Surrogate-model predictions

Calculations on an O_N-Lu_B pair in zinc blende boron nitride with ML-predicted hybrid DFT (HSE06) (remark: shallow levels aren't counted) yield a donor level (+/0) above E_v of 4.79 eV.
With ML-predicted hybrid DFT (HSE06), we obtain for a Mo_Zr-As_O pair in m-zirconium dioxide (remark: shallow levels aren't counted) a transition level (4+/3+) above E_v of 1.72 eV.
With surrogate hybrid DFT (HSE06), we obtain for migration of the W interstitial in bixbyite indium(III) oxide (+6 charge state) a migration barrier of 1.92 eV.
With surrogate hybrid DFT (HSE06), we obtain for a Mn_i-Co_i pair in cassiterite (stannic oxide) a binding energy (isolated defects minus complex) for Fermi energy at the valence band edge of -2.68 eV.
Calculations on a S_O-As_Zn pair in zinc(II) oxide (ZnO) with ML-estimated hybrid DFT (HSE06) (remark: shallow levels aren't counted) yield a double donor level (2+/+) above E_v of 1.3 eV.
With estimated hybrid DFT (HSE06), we obtain for a Li_i-F_C pair in 4H-silicon carbide a binding energy (isolated defects minus complex) for F_C••• + Li_i• ⇌ (F_C-Li_i)•••• of -1.04 eV.
Calculations on a V_N-Sn_Al pair in aluminum nitride (AlN) with estimated hybrid DFT (HSE06) yield a binding energy (isolated defects minus complex) for Sn_Al• + V_N• ⇌ (Sn_Al-V_N)•• of 0.47 eV.
With surrogate hybrid DFT (HSE06), we obtain for Ta on Hf's site next to W on Hf's site in monoclinic HfO2 (P21/c) (remark: shallow levels aren't counted) a triple acceptor level (2-/3-) above E_v of 5.52 eV.
With ML-estimated hybrid DFT (HSE06), we obtain for Y on Ga's site next to interstitial O in beta-Ga2O3 (C2/m) (remark: shallow levels aren't counted) a transition level (0/2-) above E_v of 2.98 eV.
Calculations on a Fe_i-Li_Ga pair in gallium(III) nitride (GaN) with estimated hybrid DFT (HSE06) (remark: shallow levels aren't counted) yield a double donor level (2+/+) above E_v of 0.4 eV.
With estimated hybrid DFT (HSE06), we obtain for I on O's site next to Mo on Ti's site in anatase TiO2 (I41/amd) a binding energy (isolated defects minus complex) for neutral defects of 0.06 eV.
Calculations on a Sb_Ge-P_O pair in rutile germania (P4_2/mnm, tetragonal) with ML-predicted hybrid DFT (HSE06) (remark: shallow levels aren't counted) yield a donor level (+/0) above E_v of 1.69 eV.
Calculations on a W_Hf-Al_Zr pair in HZO (HfZrO4) (Pc, monoclinic) (long-range-ordered alloy) with ML-estimated hybrid DFT (HSE06) yield a binding energy (isolated defects minus complex) for Al_Zr′ + W_Hf•• ⇌ (Al_Zr-W_Hf)• of 0.68 eV.
With estimated hybrid DFT (HSE06), we obtain for a Na_Cu-Ga_Cu pair in copper(I) oxide (Cu2O) (Pn-3m, cubic) (remark: shallow levels aren't counted) a donor level (+/0) above E_v of 1.33 eV.
Calculations on a Te_N-Mg_Si pair in β-silicon nitride with surrogate hybrid DFT (HSE06) (remark: shallow levels aren't counted) yield an acceptor level (0/-) above E_v of 1.95 eV.
With ML-hybrid DFT (HSE06), we obtain for C on O's site next to W on Hf's site in HfSiO4 (I41/amd) (remark: shallow levels aren't counted) a transition level (6+/4+) below E_c of 5.69 eV.